At the ML model of a learned potential level, melt-quenched amorphous Ge₂₃Te₆₁S₁₆ (at.%) shows a density of 4.9 g/cm³.
At the ML-r2SCAN meta-GGA level, a (001)-oriented Mg₈Zn₈Sn₇Ge₉AsN₃₁ surface (P1, No. 1) shows a surface energy of 1.6 J/m².
At the ML-r2SCAN meta-GGA level, the InAlP₂(001)–HfAl₃ interface shows an interface energy of 0.7 J/m².
At the ML-r2SCAN meta-GGA level, melt-quenched amorphous Na₁₀As₅₂Se₃₈ (at.%) (remark: a learned potential made the glass) shows a static dielectric constant of 13.
According to ML-r2SCAN+rVV10, Ca₅YWO₇F₅ (P1, No. 1) has a hole mass of 6 m_e.
According to ML-r2SCAN+rVV10, SnO₂(100) covered by Mo(111), lattice match 2 (remark: this method failed a lab check) has a work of separation of 3.1 J/m².
At the ML-r2SCAN+rVV10 level, ScZrB4 (P6/mmm) shows a bulk modulus of 224 GPa.
According to ML-r2SCAN+rVV10 with HSE06 band edges, a Dy substitutional on Y in Y₂Te₂S (R3̄m, No. 166) (growth conditions giving the lowest defect formation energy) (remark: further charges may be stable) has a formation energy with Fermi level in mid gap of 0.1 eV.
According to ML-r2SCAN+rVV10, amorphous Si47La27Ge26 oxide (remark: a learned potential made the glass) has a formation energy of -2.9 eV/atom.
At the ML-HSE06 hybrid DFT level, a (0001)-oriented BaFeO₃ surface (R3̄, No. 148) (from the bulk band edges) shows an ionization potential of 3.8 eV.
At the ML-r2SCAN meta-GGA level, Mg₉B₂N₈ (P2₁3, No. 198) shows a formation energy of -0.9 eV per atom.
According to ML-r2SCAN+rVV10, a (0001)-oriented InI₃ surface (P6₃/m, No. 176) has an ionization potential of 6.6 eV.
At the ML-r2SCAN meta-GGA level, a (110)-oriented Sc₃PtN surface (Pm3̄m, No. 221) shows a work function of 2.7 eV.
At the ML-r2SCAN meta-GGA level, SrRh₂CoP (P4/nmm, No. 129) shows a plasma frequency of 2.5 eV.
At the ML-r2SCAN+rVV10 with HSE06 band edges level, monolayer ZrNCl on Pd(111) (remark: this method failed a lab check) shows an electron barrier of 0.3 eV.
At the ML-r2SCAN+rVV10 with HSE06 band edges level, Pnma GeS(001) on Fd-3m C(110), fit 3 shows a valence offset (film less substrate) of 0.8 eV.
At the ML-r2SCAN meta-GGA level, CsNbTeO₆ (Ima2, No. 46) shows a mean lattice thermal conductivity with one isotope of each element at 300 K by the Boltzmann equation in r2SCAN of 2.8 W/(m K).
At the ML-r2SCAN meta-GGA level, EuCa₂Zn₂In₂ (R3̄m, No. 166) shows a predicted band gap of 0.0 eV.
At the ML-r2SCAN+rVV10 level, double-layer GeP₂S₆ (remark: this method failed a lab check) shows a work of separation of 0.26 J/m².
According to ML-r2SCAN meta-GGA, melt-quenched amorphous (SiO₂)₀.₄₆₇(TiO₂)₀.₄₄₆(Y₂O₃)₀.₀₈₇ (remark: a learned potential made the glass) has a static dielectric constant of 12.
At the ML-HSE06 + SOC level, the ZnSe/GaAs₀.₆₂₅P₀.₃₇₅ heterojunction, (001) orientation, at the in-plane lattice constant of GaAs (remark: this method failed a lab check) shows an electron barrier from the first layer into the second of 0.1 eV.
At the ML-r2SCAN meta-GGA level, Zr₇TaNb₃Ni₆Ru₃ (C2/m, No. 12) shows a plasma frequency of 2.5 eV.
According to ML-r2SCAN meta-GGA, melt-quenched amorphous (ZrO₂)₀.₈₈₉(P₂O₅)₀.₁₁₁ (remark: a learned potential made the glass) has a static dielectric constant of 18.
At the ML-r2SCAN meta-GGA level, amorphous Lu40Hf37Ni23 oxynitride with 30% N (remark: a learned potential made the glass) shows a static dielectric constant of 19.
According to ML-r2SCAN with HSE06 band edges, antisite Y on the Ca sublattice in CaY₂O₄ (Cmcm, No. 63) (growth conditions giving the lowest defect formation energy) (remark: further charges may be stable) has a formation energy with Fermi level in mid gap of -1.9 eV.
According to ML-r2SCAN meta-GGA, a neutral missing Pt atom in VNi₃Pt (Cm, No. 8) (Pt-rich regime) has a formation energy of 2.6 eV.
At the ML-r2SCAN meta-GGA level, ThAlPO3N2 (P21/c) shows a bulk modulus of 180 GPa.
According to ML-r2SCAN with HSE06 band edges, interstitial Ag in AgAlS₂ (Pna2₁, No. 33) (growth conditions giving the lowest defect formation energy) (remark: further charges may be stable) has a formation energy with Fermi level in mid gap of 1.3 eV.
According to ML-r2SCAN with HSE06 band edges, As on O's site in Sr2GaNbO6 (I4/m) (in the growth that favours it most) (remark: further charges may be stable) has a formation energy with Fermi level in mid gap of 3.9 eV.
According to ML-r2SCAN+rVV10, melt-quenched amorphous GeO₂–SiO₂ (56 mol% GeO₂, 44 mol% SiO₂) (remark: a learned potential made the glass) has a formation energy of -2.3 eV/atom.
According to ML-r2SCAN+rVV10, a (213̄1)-oriented Na₂TlPuBr₆ surface (R3, No. 146) (from the bulk band edges) has an ionization potential of 5.6 eV.
At the ML model of a dielectric-dependent hybrid + SOC level, the LaInO₃/BiScO₃ heterojunction, (001) orientation, at the in-plane lattice constant of Sr₀.₅Pb₀.₅HfO₃ (remark: this method failed a lab check) shows a hole barrier from the first layer into the second of -0.6 eV.